In place of calculations or measurements, all entries below give a machine-learned model's estimate of what the named method would yield. Some random noise has been added.

Modelling a single Bi atom replacing B with a single Na interstitial as its nearest neighbour in cubic BN with ML-HSE06, one finds that the pair binding energy (energy of the isolated neutral defects minus that of the neutral pair) is about 0.6 eV.
Going by ML-HSE06, the neutral-state binding energy for the O monovacancy directly beside substitutional N on the O site in monoclinic HfO2 should be 3.15 eV.
Next is a single Fe interstitial located at the Si(111)/HfGe boundary (remark: an idealized interface), where ML-r2SCAN puts the segregation energy at about -2.5 eV.
The table lists the ML-HSE06 incremental interstitial binding energy for the W interstitial attached to the vacancy-centred Al3V cluster in silicon (remark: all defects neutral) as about 2.66 eV.
For reference, the ML-r2SCAN interfacial dopant segregation energy for a single N atom replacing Si placed at the HfRu (relaxed from COD 1538250)-on-Si(110) interface (remark: an idealized interface) is -3.2 eV.
Our ML-r2SCAN+rVV10 estimate of the interfacial work of separation for the Sb(0001)/Al2O3(0001) (corundum structure) stack with F at an areal density of 10.2 nm^-2 between the layers (remark: this method failed a lab check: a work of adhesion's change between two substrates) is 1.6 J/m2.
